A fitted model's guesses for real and hypothetical materials.

| crystal | symmetry | functional | bulk modulus [GPa] |
|---|---|---|---|
| Sc4MnPd2O4 (scandium manganese palladium oxide) | C2/m | ML-r²SCAN | 143 |